Estimates from a network trained on simulations for known or invented materials:

Ti₆As₂O [C2/m, no. 12] was studied in ML-r2SCAN (remark: without LO-TO splitting), where its highest zone-center phonon equals 475 cm⁻¹.
MnCa₄O₆ [R3̄c, no. 167] was studied in ML-r2SCAN (remark: without LO-TO splitting), where its highest zone-center phonon equals 624 cm⁻¹.
Within ML-r2SCAN, double perovskite RuTmSr₂O₆ (remark: without LO-TO splitting) is found to have a highest zone-center phonon of 769 cm⁻¹.
Ga₄SiSb₂Te [I4̄2m, no. 121] was studied in ML-r²SCAN+rVV10 (remark: without LO-TO splitting), where its highest zone-center phonon equals 384 cm⁻¹.